Estimates for ideal, clean interfaces

YH2(111) on a BaSiO3(001) substrate | estimated r2SCAN+rVV10 (remark: this method failed a lab check: work of separation) | work per unit area to separate the interface into two free surfaces 0.54 J/m2
Zn(0001) on a GaP(111)B substrate | estimated r2SCAN+rVV10 (remark: this method failed a lab check: work of separation) | work per unit area to separate the interface into two free surfaces 1.46 J/m2
Sr(001)/B-ended aluminium diboride-structured YB2(0001) | estimated r2SCAN+rVV10 (remark: this method has passed no lab check, and failed one on pairs that react) | reversible work per unit area to separate the interface into two free surfaces 2.9 J/m2
ZrMo2(111) on a CdTe(100) substrate | estimated r2SCAN+rVV10 (remark: this method failed a lab check: work of separation) | work per unit area to separate the interface into two free surfaces 2.39 J/m2
Ag2SO4(011) on a CsPbF3(110) substrate | estimated r2SCAN+rVV10 | work per unit area to separate the interface into two free surfaces 0.54 J/m2
Cr3Si(110) on a monoclinic MoO2(10-1) substrate | estimated r2SCAN+rVV10 | work per unit area to separate the interface into two free surfaces 3.31 J/m2
Pd(100) on a ThSiO4(110) substrate | estimated r2SCAN+rVV10 (remark: this method failed a lab check: work of separation) | work per unit area to separate the interface into two free surfaces 1.18 J/m2
P4132 Nb3Al2C(100) on I4/mcm Mo5Ge3(100) | estimated r2SCAN+rVV10 | work per unit area to separate the interface into two free surfaces 3.21 J/m2